Calculated results with some random noise added

When lanthanum on the hafnium site next to magnesium at a hafnium site in o-HfO2 (Pca21) is calculated with approximate HSE06 (remark: the host may rearrange around Mg_Hf(+1)), the reaction energy gain for La_Hf(-1) + Mg_Hf(+1) → La_Hf–Mg_Hf(0) is 1.2 eV.